ML estimates for real and hypothetical materials (not calculations)

When an OsCu gate on ZrO2 is calculated with ML-r²SCAN (remark: a learned potential made the glass), the unrelaxed work of adhesion is 1.58 J/m^2.